Estimates, from a fitted model

The ML-estimated highest phonon frequency of Hf<sub>2</sub>O<sub>7</sub>Sm<sub>2</sub> pyrochlore is close to 760 cm⁻¹.
The ML-estimated thermal conductivity λ of Sn<sub>4.008</sub>P<sub>2.88</sub>N<sub>0.04</sub> is close to 33.4 W m⁻¹ K⁻¹.